Estimates from a network trained on simulations (not first-principles results)

We ran ML-DFT-r2SCAN on trigonal Hf2CO2 (P-3m1, no. 164) and found that its mean lattice thermal conductivity with one isotope of each element at 300 K by the Boltzmann equation in r2SCAN is 14 W/(m K).
When BiSbSiO6 (P312) (at 300 K) is calculated with ML-DFT-r2SCAN, the isotopically pure lattice thermal conductivity is 7 W/(m K).